AlAs0.75Sb0.25/In0.125Ga0.875As on GaAs(001) by ML-HSE06 with spin–orbit coupling (remark: this method failed a lab check) -> VBO (AlAs$_{0.75}$Sb$_{0.25}$ relative to In$_{0.125}$Ga$_{0.875}$As) -0.13 eV
SrZr$_{0.5}$Hf$_{0.5}$O$_3$/Sr$_{0.5}$Pb$_{0.5}$SnO$_3$ heterojunction grown on Ba$_{0.5}$Pb$_{0.5}$TiO$_3$(001) by an ML model of a dielectric-dependent hybrid with spin–orbit coupling (remark: this method failed a lab check) -> CBO (Sr$_{0.5}$Pb$_{0.5}$SnO$_3$ relative to SrZr$_{0.5}$Hf$_{0.5}$O$_3$) -1.82 eV
Ra10Si4As9P3 [Pbam] by an ML model of an optimally tuned hybrid with spin-orbit coupling -> estimated band gap E$_g$ 1.28 eV
amorphous scandium strontium germanium oxide (Sr/(Sc+Sr+Ge) = 0.27, Ge/(Sc+Sr+Ge) = 0.03) by ML-DFT-r2SCAN (remark: a learned potential made the glass) -> energy of formation per atom -3.35 eV/atom
crystalline Pd$_3$Zr/amorphous ZrO$_2$, interfacial oxygen 4.5 nm⁻² by ML-DFT-r2SCAN (remark: a learned potential made the glass; this method failed a lab check) -> effective work function (EWF) 4.31 eV
Cs3TaO4 [Pnma] by ML-DFT-r2SCAN -> estimated band gap E$_g$ 4.39 eV
GaN channel with an amorphous La$_{0.9}$Sc$_{0.1}$O$_{1.5}$ dielectric by ML-r²SCAN with hybrid band edges (remark: a learned potential made the glass; this method failed a lab check) -> electron tunneling barrier 1.72 eV
In$_3$MoO$_7$ [P2$_1$, No. 4] by ML-DFT-HSE06 -> estimated band gap E$_g$ 1.55 eV
4H-SiC channel with an amorphous Ge$_{0.6}$Mg$_{0.4}$O$_{1.6}$ dielectric by ML-r²SCAN with hybrid band edges (remark: a learned potential made the glass; this method failed a lab check) -> electron tunneling barrier 0.05 eV
NaCu3S2 [Ibam] by ML-r²SCAN+U -> ΔH$_f$ -0.52 eV/atom
SiSn$_2$BiI$_3$Br(021) slab [Pmmn, No. 59] by ML-r²SCAN+rVV10 -> specific surface energy 0.18 J/m2
Cr4AlC2P [P-6m2] by ML-DFT-r2SCAN -> free-carrier plasma frequency 2.18 eV
orthorhombic As$_2$SO$_6$ (001) contacted by fcc Pt (100) by ML-r²SCAN+rVV10 with HSE06 band edges (remark: this method failed a lab check) -> n-type Schottky barrier height 2.90 eV
Pd$_2$CuZn$_{16}$ [R3m, No. 160] by ML-DFT-r2SCAN -> ΔH$_f$ -0.17 eV/atom
zinc-blende ZnTe (110) on tetragonal XeIF$_7$ (001) by ML-r²SCAN+rVV10 with HSE06 band edges -> VBO (ZnTe relative to XeIF$_7$) 3.98 eV
a-Ge–As–Sb–Se (4 at.% Ge, 30 at.% As, 5 at.% Sb and 61 at.% Se) by ML-r²SCAN+rVV10 (remark: a learned potential made the glass) -> ΔE$_{form}$ -0.07 eV/atom